P-421m BaTe3(100) on P-3m1 Ba5Ta4O15(0001) | ML-r²SCAN+rVV10 with HSE06 band edges | band offset VBM(BaTe$_3$) − VBM(Ba$_5$Ta$_4$O$_{15}$): 0.54 eV
rhombohedral Y$_{19}$Co$_3$Ni$_2$As$_8$ [R3m, #160], single Co ↔ Y site swap, charge: 0 | ML-r2SCAN meta-GGA | E$_f$ (close antisite pair): 2.94 eV
TeS [P1], As on S's site, in the growth that favours it most | ML-r²SCAN+rVV10 with HSE06 band edges (remark: further charges may be stable) | formation energy with the Fermi level at midgap: 0.67 eV
cubic In$_3$AlAs$_4$ [P-43m, #215], As on the In site (As$_{In}$), in the growth regime where the defect forms most readily | ML-r²SCAN+rVV10 with HSE06 band edges (remark: further charges may be stable) | formation energy with the Fermi level at midgap: 1.22 eV
non-crystalline 78.4GeO$_2$·18.6TiO$_2$·3.1Ta$_2$O$_5$ | ML-r2SCAN meta-GGA (remark: a learned potential made the glass) | per-atom formation energy: -2.32 eV atom⁻¹
CaAgVO4 [P21/m] | ML-r2SCAN meta-GGA | hole eff. mass: 3.9 m_e
HfTi2Nb [P4/mmm] | ML-r2SCAN meta-GGA | compression modulus: 112 GPa
crystalline TiN/Al$_2$O$_3$ stack, interfacial oxygen 4.5 nm⁻² | ML-r2SCAN meta-GGA (remark: a learned potential made the glass; this method failed a lab check) | eWF: 5.42 eV
orthorhombic Hf$_3$CN [Fddd, #70] | ML-r2SCAN meta-GGA | formation energy from the elements: -1.28 eV atom⁻¹
orthorhombic C$_4$H$_{12}$AlN [Immm, #71], (031) slab | ML-r²SCAN+rVV10 | E$_{vac}$ − E$_{VBM}$: 5.28 eV
BiLuO$_3$/KSb$_{0.5}$Nb$_{0.5}$O$_3$ heterostructure, (001) orientation, at the in-plane lattice constant of PbSnO$_3$ | an ML model of a dielectric-dependent hybrid + spin-orbit coupling (remark: this method failed a lab check) | band offset CBM(KNb$_{0.5}$Sb$_{0.5}$O$_3$) − CBM(BiLuO$_3$): -0.65 eV
orthorhombic CsBiZnTe$_3$ [Cmcm, #63], (130) slab, from the bulk band edges | ML-HSE06 hybrid DFT | E$_{vac}$ − E$_{VBM}$: 4.81 eV
Cu(111) (Fm-3m) on Ca(111) (Fm-3m) | ML-r²SCAN+rVV10 (remark: this method failed a lab check) | separation work: 2.25 J m⁻²
InP/In$_{0.375}$Ga$_{0.625}$As$_{0.6875}$Sb$_{0.3125}$ heterostructure, (001) orientation, at the in-plane lattice constant of InAs | ML-HSE06 + spin-orbit coupling (remark: this method failed a lab check) | band offset CBM(In$_{0.375}$Ga$_{0.625}$As$_{0.6875}$Sb$_{0.3125}$) − CBM(InP): -0.24 eV
CaB2TeO6 [Cc], (22-3) surface | ML-r²SCAN+rVV10 | E$_{vac}$ − E$_{VBM}$: 6.31 eV
rhombohedral K$_2$Pd$_3$PtSe$_6$ [R-3m, #166] | ML-r²SCAN+rVV10 (remark: without LO-TO splitting) | highest Γ-point phonon frequency: 242 cm^-1
Fm-3m Cs2SnCl6(110) on Im-3m Ra(100) | ML-r²SCAN+rVV10 (remark: this method failed a lab check) | separation work: 1.72 J m⁻²
Cd(CH4As2S)2(SCAs)2 [Cm] | ML-r²SCAN+rVV10 | hole eff. mass: 2.04 m_e
amorphous As12Sb9Te74Se5 | ML-r²SCAN+D3 (remark: a learned potential made the glass) | per-atom formation energy: 0.09 eV atom⁻¹
Al0.875Ga0.125As0.9375P0.0625/In0.125Ga0.875As on GaAs(001) | ML-HSE06 + spin-orbit coupling (remark: this method failed a lab check) | band offset VBM(Al$_{0.875}$Ga$_{0.125}$As$_{0.9375}$P$_{0.0625}$) − VBM(In$_{0.125}$Ga$_{0.875}$As): -0.59 eV
CaMgIn6 [P4/mmm], (112) surface | ML-r2SCAN meta-GGA | WF: 3.82 eV
monoclinic K$_6$Sc$_4$Tl$_6$Ru$_2$O$_{21}$ [C2/m, #12] | ML-r2SCAN meta-GGA | shear modulus: 46.9 GPa
La(111)/Sc$_2$Si$_2$O$_7$(110) | ML-r²SCAN+rVV10 (remark: this method failed a lab check) | ideal work of separation (W$_{sep}$): 1.29 J m⁻²
rhombohedral La$_2$SbP [R-3m, #166] | ML-r²SCAN+rVV10 | Drude plasma energy ħΩ_p: 1.02 eV